# Values estimated by a neural network for possibly hypothetical materials

* CaRu2O6 (space group P-31m): ML-HSEsol estimated bandgap 2.28 eV
* Ba2(C3O3N3)(OCN) (space group P-1): ML-HSE06 hybrid DFT estimated bandgap 5.81 eV
* Li2HfI6 (space group P-31m): ML-HSE06 hybrid DFT estimated bandgap 2.93 eV
* K3In2Te4 (space group P-1): ML-HSE06+D3 estimated bandgap 1.94 eV
* K2Li3V2HO8 (space group P-1): ML-HSE06 hybrid DFT estimated bandgap 5.51 eV
* KAlSiS4 (space group Pbam): ML-HSE06 hybrid DFT estimated bandgap 4.33 eV
* Cu2ZnO3 (space group C2/c): ML-HSE06 hybrid DFT estimated bandgap 2.96 eV
* LiCoGaN2 (space group P21): ML-HSE06 hybrid DFT estimated bandgap 2.45 eV
* RaCa4Se5 (space group R-3m): ML-HSE06 hybrid DFT estimated bandgap 2.70 eV
* LaTb2Se4 (space group P-3m1): ML-HSE06 hybrid DFT (remark: 4f levels left out) estimated bandgap 0.00 eV
* Y(OH)3 (yttrium hydroxide) (space group P63/m): ML-HSE06 hybrid DFT estimated bandgap 5.47 eV
* BaBr2·6H2O (space group P321): ML-HSE06 hybrid DFT estimated bandgap 5.50 eV
* HgCd3S4 (space group P-43m): ML-GW (G₀W₀@r2SCAN) estimated bandgap 1.82 eV
* AuSnSbO6 (space group P42nm): ML-HSE06 hybrid DFT estimated bandgap 2.21 eV
* AgBe2AlSe4 (space group I-42m): ML-HSE06 hybrid DFT estimated bandgap 3.20 eV
* Ac4Ti3O12 (space group R-3): ML-HSE06 hybrid DFT estimated bandgap 4.54 eV